Predictions of a model fitted to DFT for possibly hypothetical materials (not simulated directly):

[ML-HSE06 hybrid DFT] HfS4 [Cc]: estimated band gap = 2.0 eV
[ML-HSE06 hybrid DFT] Li₄BeO₃ [Cc, no. 9]: estimated band gap = 6.9 eV
[ML-HSEsol] InCo₂CuPbS₅ [I4̄2m, no. 121]: estimated band gap = 1.9 eV
[an ML model of an optimally tuned hybrid with spin-orbit coupling] Na₄SrPa₂Cu₆O₁₄ [P1̄, no. 2]: estimated band gap = 3.3 eV
[ML-HSE06 hybrid DFT] CaGeN [P3̄m1, no. 164]: estimated band gap = 0.0 eV
[ML-HSE06 hybrid DFT] CsK₂ScCl₆ [R3, no. 146]: estimated band gap = 5.9 eV
[ML-HSE06 hybrid DFT] Hg₂TiBr₂ [C2/m, no. 12]: estimated band gap = 0.0 eV
[ML-HSE06 hybrid DFT] In2S5 [Cc]: estimated band gap = 2.1 eV
[ML-HSE06 hybrid DFT] Cs2BaV2O7 [R-3m]: estimated band gap = 5.2 eV
[ML-DD-r2SCANH with spin-orbit coupling] Al₄As₂O₉ [P1, no. 1]: estimated band gap = 6.6 eV
[ML-HSE06 hybrid DFT] ZnIn₂O₂F₄ [Pmc2₁, no. 26]: estimated band gap = 3.1 eV
[ML-HSE06 hybrid DFT] Na₄SnHgPb₂Cl₁₂ [P1̄, no. 2]: estimated band gap = 2.9 eV